Machine-learning estimates, not calculations

1. Al(110) grown on V2B3(111): ML-predicted r²SCAN+rVV10 work of separation 2.62 J m⁻²
2. I4/mmm VNi3(112) on Cmcm Ca3VN3(001): ML-predicted r²SCAN+rVV10 (remark: this method failed a lab check: work of separation) work of separation 2.93 J m⁻²
3. PaIr3(111) grown on Pt2Ge(11-21): ML-predicted r²SCAN+rVV10 work of separation 3.6 J m⁻²
4. TaB2(10-11) grown on TaP(101): ML-predicted r²SCAN+rVV10 work of separation 2.87 J m⁻²